| Formula | Symmetry | Case | Functional | Remark | Result |
|---|---|---|---|---|---|
| a-Zn-In-Si-Mg-O (cation ratio Zn:In:Si:Mg = 48:27:13:12) | - | - | ML-r2SCAN+rVV10 | a learned potential made the glass | formation energy relative to the pure elements -2.00 eV/atom |
| Mg4TeS3 | R-3m | - | ML-r2SCAN+rVV10 | - | estimated energy band gap 0.72 eV |
| zinc silicate (Zn2SiO4) | Pnma | - | ML-r2SCAN, quasi-harmonic to first order | - | average linear CTE at 300 K (r2SCAN) 2.4 ppm/°C |
| a-(Zr0.77Sn0.23)O2 | - | - | ML-r2SCAN meta-GGA | a learned potential made the glass | static relative permittivity 21.0 |
| Fm-3m PbS(100) on F-43m SiGe(110) | - | - | ML-r2SCAN+rVV10 | this method failed a lab check | interfacial work of separation 0.91 J m⁻² |
| tantalum niobium vanadium nitride TaNb2V6N9 | P-62m | - | ML-r2SCAN meta-GGA | - | bulk modulus B 330 GPa |
| RaY2Er3Mn7O20 | P21 | - | ML-r2SCAN+U | - | effective hole mass 1.41 mₑ |
| intermetallic AgHg12 | Im-3 | - | ML-r2SCAN meta-GGA | - | direction-averaged coefficient of linear thermal expansion (CLTE) at 300 K 28.2 ppm/°C |
| HfGe4Bi5 | P4/mmm | (210) surface | ML-r2SCAN+rVV10 | - | electron work function 4.15 eV |
| intermetallic BaPdMg | P63/mmc | (11-24) surface plane | ML-r2SCAN meta-GGA | - | electron work function 2.63 eV |
| magnesium oxide (100) on top of Ag2BaS2(10-11) | - | - | ML-r2SCAN+rVV10 | this method failed a lab check | interfacial work of separation 0.55 J m⁻² |
| intermetallic Zr4Nb9Al3Au16 | P3m1 | - | ML-r2SCAN meta-GGA | - | estimated energy band gap 0.00 eV |
| scandium tungsten osmium oxide Sc2WOsO8 | C2 | - | ML-r2SCAN, quasi-harmonic to first order | - | average linear CTE at 300 K (r2SCAN) 4.7 ppm/°C |
| Sm3Gd3Lu26S24O24 | P212121 | at 300 K | ML-r2SCAN meta-GGA | - | lattice thermal conductivity κ_l in the absence of isotopic disorder 3.8 W/m-K |
| rubidium lithium silicide Rb3LiSi4 | Pnma | - | ML-TASK | - | estimated energy band gap 2.45 eV |
| intermetallic Hf4NiAu3 | R-3m | - | ML-r2SCAN meta-GGA | - | bulk modulus B 153 GPa |
| BaZn(CO3)F2 | P63/m | Cr on Zn's site | ML-r2SCAN with HSE06 band edges | further charges may be stable | charge-state transition level (0/−) referenced to the VBM 6.47 eV |
| Cu3Au(111) on MoB2(01−12) (rhombohedral MoB2 structure) | - | - | ML-r2SCAN+rVV10 | this method failed a lab check | interfacial work of separation 3.08 J m⁻² |
| lanthanum molybdenum oxide La5Mo2O12 | C2/m | - | ML-r2SCAN meta-GGA | - | shear modulus 57 GPa |
| amorphous nickel-nitrogen (78 at.% Ni and 22 at.% N, 2.268 g/cm3) | - | - | ML-r2SCAN+rVV10 | a learned potential made the glass | formation energy relative to the pure elements 0.25 eV/atom |
| potassium sodium cobalt oxide KNaCoO3 | C2/c | - | ML-HSE06 hybrid DFT | - | static dielectric constant ε_0 9.2 |
| yttrium gallium nitride YGa3N4 | Cmmm | - | an ML model of an optimally tuned hybrid | - | estimated energy band gap 1.72 eV |
| a-Ta2O5/monolayer molybdenum ditelluride heterojunction | - | - | ML-r2SCAN with hybrid band edges | a learned potential made the glass; this method failed a lab check | conduction-edge offset (Ta2O5 relative to MoTe2) 0.46 eV |
| hafnium-carbon metallic glass (71 at.% Hf and 29 at.% C, 2.021 g/cm3) | - | - | ML-r2SCAN+rVV10 | a learned potential made the glass | Young's modulus 129 GPa |
| Pd2CdTl | Fm-3m | - | ML-r2SCAN meta-GGA | - | shear modulus 21.3 GPa |
| Ta4AlC3(0001) on top of gallium arsenide (110) | - | - | ML-r2SCAN+rVV10 | this method failed a lab check | interfacial work of separation 2.75 J m⁻² |
| titanium cobalt gold nitride Ti9CoAuN5 | P-1 | - | ML-r2SCAN meta-GGA | - | bulk modulus B 204 GPa |
| BaNaBe3WN5 | Pnma | neutral v_N, N-rich | ML-r2SCAN meta-GGA | - | defect formation energy 3.81 eV |
| barium hafnium nitride BaHf7N10 | Pc | Cr_i, in the growth that favours it most | ML-r2SCAN with HSE06 band edges | further charges may be stable | midgap formation energy 1.29 eV |
| fcc gallium | - | dilute Ag impurity | ML-r2SCAN meta-GGA | - | enthalpy of dissolution of the solute from its elemental form 0.28 eV |
| SrLaInZn | F-43m | - | ML-r2SCAN meta-GGA | - | E_f -0.42 eV/atom |
| yttrium orthoaluminate perovskite | - | (001) surface plane, from the bulk band edges | ML-r2SCAN meta-GGA | - | ionization potential 6.74 eV |